{"compound": "WSc₂O₆", "space_group": "P321, No. 150", "method": "ML-PBE0", "predicted VBM–CBM gap [eV]": 5.45}
{"compound": "ZrPt2Y", "space_group": "Fm-3m", "system": "(331) surface", "method": "ML-r²SCAN", "workfunction [eV]": 3.34}
{"compound": "Zr₃O₃N₂", "space_group": "Cm, No. 8", "system": "Al(Zr)", "method": "ML-HSE06", "remark": "further charges may be stable", "E(0/-1) - E_VBM [eV]": 0.44}
{"compound": "SrZnBiSb", "space_group": "I4/mmm", "method": "ML-r2SCAN+rVV10", "ωp [eV]": 3.82}
{"compound": "MgGe", "space_group": "C2/m", "system": "(010) surface", "method": "ML-r²SCAN", "workfunction [eV]": 4.05}
{"compound": "Si₂₇Sr₆.₈Y₆.₄O₃₈.₂N₂₁.₅ glass", "method": "ML-HSE06", "remark": "a learned potential made the glass", "predicted Eg (with band tails) [eV]": 4.38}
{"compound": "AlInSb₂", "space_group": "R3m, No. 160", "system": "Sn(Sb)", "method": "ML-HSE06", "remark": "further charges may be stable", "E(0/-1) - E_VBM [eV]": 0.08}
{"compound": "B₈O(112) surface", "space_group": "I4/mmm, No. 139", "method": "ML-r²SCAN", "surface energy σ [J/m2]": 2.89}